Surrogate-model predictions for real and hypothetical materials (not calculations):

crystal; space group; system; method; remark; result
Ti3Sn2GeRu2Rh4; R3m; (0001) slab; an ML model of the study of adsorption in HSE06+D4 (starting from r²SCAN's structures); -; chlorine adsorption energy E_ads at the HSE06-D4 level -1.6 eV
amorphous Sn80In10Ga7Zn3 oxide; -; -; ML-DFT (r2SCAN); a learned potential made the glass; static dielectric constant 15
VTlO3; R-3c; (11-20) slab, from the bulk band edges; ML-hybrid DFT (HSE06); -; ionisation energy 6.4 eV
In(H2PO4)3; R3c; -; ML-DFT (r2SCAN); -; conduction-band effective mass 0.6 m_0
Ta2NbS6; P-31m; (0001) slab; ML-DFT (r2SCAN); -; workfunction 5.4 eV
PtIr5; Cm; -; ML-DFT (r2SCAN); -; plasma frequency 7.7 eV
GaAs/In0.0625Ga0.9375As0.8125P0.1875 on GaAs0.4375Sb0.5625(001); -; -; ML-HSE06 + spin-orbit coupling; this method failed a lab check; conduction band lineup (In0.0625Ga0.9375As0.8125P0.1875 measured from GaAs) 0.0 eV
Zn0.3125Mg0.6875S0.0625Se0.9375/InP heterostructure, coherently strained to (001)-oriented InP; -; -; ML-HSE06 + spin-orbit coupling; this method failed a lab check; conduction band lineup (InP measured from Zn0.3125Mg0.6875S0.0625Se0.9375) -0.6 eV
melt-quenched amorphous titanium aluminum barium zirconium oxide (Al/(Ti+Al+Ba+Zr) = 0.3, Ba/(Ti+Al+Ba+Zr) = 0.22, Zr/(Ti+Al+Ba+Zr) = 0.05); -; -; ML-r²SCAN with HSE06's shift; "a learned potential made the glass; this method failed a lab check"; predicted Tauc optical gap 4.6 eV
Ba4Ti3O10; Fmm2; niobium-on-titanium substitution (Nb_{Ti}); ML-DD-RSH-CAM; further charges may be stable; donor level (+/0) above Ev 4.1 eV
In4SnSe4S4; R3m; -; ML-hybrid DFT (HSE06); -; predicted electronic band gap 0.8 eV
YAgZrS4; Imma; interstitial yttrium (Y_{i}), at the allowed chemical potentials that minimize its formation energy; ML-r²SCAN with HSE06 band edges; further charges may be stable; ΔHf (EF = E_VBM + Eg/2) 0.4 eV
Rh2O3(II)-type Ga2O3; -; nitrogen-on-oxygen substitution (N_{O}), at the allowed chemical potentials that minimize its formation energy; ML-r²SCAN with HSE06 band edges; further charges may be stable; ΔHf (EF = E_VBM + Eg/2) 2.9 eV
PbGd2O4; Pnma; -; ML-DFT (r2SCAN); -; incompressibility 95 GPa
Hg3AsS4Cl; P6_3mc; -; ML-HSEsol; -; predicted electronic band gap 2.4 eV
PdBi2/BP (001); -; -; ML-DFT (r2SCAN); -; specific interface energy γi 1.0 J/m^2
Ac2N2Te; C2/c; neutral tellurium vacancy (V_{Te}), Te-rich growth conditions; ML-DFT (r2SCAN); -; defect formation enthalpy ΔHf 4.1 eV
interface between crystalline RuV and amorphous ZrO2; -; -; ML-DFT (r2SCAN); "a learned potential made the glass; this method failed a lab check"; EWF 4.0 eV
Zr2Te7; P-31m; -; ML-r²SCAN+rVV10; -; elastic shear modulus 17 GPa
β-(Al0.25Ga0.75)2O3/β-Al1.25In0.25Ga0.5O3 heterostructure, coherently strained to (010)-oriented β-Al1.5In0.25Ga0.25O3; -; -; an ML model of a dielectric-dependent hybrid + spin-orbit coupling; this method failed a lab check; conduction band lineup (β-Al1.25In0.25Ga0.5O3 measured from β-Al0.5Ga1.5O3) 0.2 eV
Tl2HgCaInTa3O14; C2/m; -; ML-DD-RSH-CAM with spin-orbit coupling; -; predicted electronic band gap 2.9 eV
melt-quenched amorphous Na–As–Te (3 at.% Na, 3 at.% As and 94 at.% Te); -; -; ML-r²SCAN+rVV10; a learned potential made the glass; Young's modulus 19 GPa
PbTiO3/CaHf0.25Sn0.75O3 on LaGaO3(001); -; -; an ML model of a dielectric-dependent hybrid + spin-orbit coupling; this method failed a lab check; conduction band lineup (CaHf0.25Sn0.75O3 measured from PbTiO3) 1.7 eV
β-Al1.5In0.25Ga0.25O3/β-Al0.75In0.25GaO3 heterostructure, coherently strained to (010)-oriented β-Al0.75Ga1.25O3; -; -; an ML model of a dielectric-dependent hybrid + spin-orbit coupling; this method failed a lab check; valence band lineup (β-Al1.5In0.25Ga0.25O3 measured from β-Al0.75In0.25GaO3) -0.2 eV
amorphous Si63Al37 oxide; -; -; ML-hybrid DFT (HSE06); a learned potential made the glass; predicted bandgap energy with band tails included 5.9 eV
C16H20N2O8; P-1; (001) slab; ML-r²SCAN+rVV10; -; surface energy γ 0.2 J/m^2
Pm-3n Nb3Ge(100) on Cmcm MgTi2O5(001); -; -; ML-r²SCAN+rVV10 with HSE06 band edges; this method failed a lab check; Schottky barrier to the conduction band 0.6 eV
α-FeSi2/ZnO (0001); -; -; ML-DFT (r2SCAN); -; specific interface energy γi -2.1 J/m^2
GeCdTe2; Cmmm; (201) slab; ML-r²SCAN+rVV10; -; surface energy γ 0.3 J/m^2
LaAl0.25In0.75O3/YInO3 heterostructure, coherently strained to (001)-oriented SrTiO3; -; -; an ML model of a dielectric-dependent hybrid + spin-orbit coupling; this method failed a lab check; valence band lineup (LaAl0.25In0.75O3 measured from YInO3) 0.1 eV
melt-quenched amorphous IGZO (Ga:Zn:In = 68:19:13); -; -; ML-r²SCAN+rVV10; a learned potential made the glass; material density 5.5 g cm⁻³
CaCuP; P6_3/mmc; lithium-on-calcium substitution (Li_{Ca}), at the allowed chemical potentials that minimize its formation energy; ML-r²SCAN with HSE06 band edges; further charges may be stable; ΔHf (EF = E_VBM + Eg/2) -0.2 eV